Approximate values from a learned model for real and hypothetical materials (not calculations)

Crystal, Theory, Remark, Result
In0.5625Al0.125Ga0.3125P/Zn0.1875Cd0.8125S on InP(001), ML-HSE06 with spin–orbit coupling, this method failed a lab check, band offset CBM(Zn0.1875Cd0.8125S) − CBM(In0.5625Al0.125Ga0.3125P) -0.37 eV
"junction between ZnTe0.375S0.625 and AlP0.8125As0.1875, coherently strained to (001)-oriented GaP0.75Sb0.25", ML-HSE06 with spin–orbit coupling, this method failed a lab check, band offset CBM(AlAs0.1875P0.8125) − CBM(ZnS0.625Te0.375) -0.40 eV